Estimated by a model fitted to DFT

Within ML-estimated HSE06, interstitially diffusing Si, q = 0 in BAs (F-43m) (zinc-blende) is found to have an energy barrier for diffusion (excluding formation) of 1.35 eV. Within estimated HSE06, the Si_O-Sr_La complex in rhombohedral perovskite LaAlO3 is found to have a neutral binding energy of 2.55 eV. A complex of substitutional Be on the Ga sublattice and a Mo atom occupying a Ga site in wurtzite GaN was studied in ML-HSE06, where its binding energy of the complex formed via Be_Ga(-1) + Mo_Ga(0) → Be_Ga–Mo_Ga(-1) equals 0.13 eV. Within ML-HSE06, Zn at a site normally held by Be directly beside P substituting for O in wurtzite BeO (remark: shallow levels aren't counted) is found to have a +3/+2 level relative to the VBM of 1.35 eV.